The numbers that follow are not calculations or measurements: all are machine-learned estimates of what the specified method would give. Some random noise has been added.

For H on Ge's site next to interstitial Au in diamond-cubic Ge (Fd-3m), the complex binding energy (energy released on pairing) for neutral pair from neutral constituents expected from surrogate DFT-HSE06 is 3.0 eV.
For reference, the surrogate DFT-HSE06 trapping energy (energy released when the neutral cluster binds one more neutral interstitial) for an extra S atom between lattice sites attached to a single Te4V defect in diamond-cubic Ge (Fd-3m) is about 0.6 eV.
We report the surrogate DFT-HSE06 binding energy of the complex for neutral pair from neutral constituents (positive if bound) for a complex of a Li-for-Si substitution and a vanadium interstitial defect in zinc blende Si$_{0.5}$Ge$_{0.5}$ (ordered alloy structure) as 2.4 eV.
Within the surrogate DFT-HSE06 approximation, the overall binding energy for a cluster of two Bi and one Te substituted next to a vacancy in Ge (remark: all defects neutral) takes the value 5.62 eV.
The surrogate DFT-HSE06 prediction for the pair binding energy (neutral defects, isolated defects minus complex) of Ca_Ge-Nᵢ in α-germanium is about 1.7 eV.
As for substitutional platinum paired with substitutional aluminum (Pt_Ge–Al_Ge) in α-germanium, the binding energy for neutral defects (energy released on pairing) with surrogate DFT-HSE06 comes out at 0.2 eV.
The entry for the N_i-Sc_Ge associate in zinc-blende SiGe (an ordered alloy) records the surrogate DFT-HSE06 binding energy (neutral pair from neutral constituents, energy cost of separating the pair) as about 2.42 eV.
With exchange and correlation described by surrogate DFT-HSE06, the binding energy (positive if they attract) (between neutral defects) for the Ba–Ba complex (Ba_{Si}–Ba_{Si}) in zinc blende Si0.5Ge0.5 (an ordered alloy) is 1.31 eV.
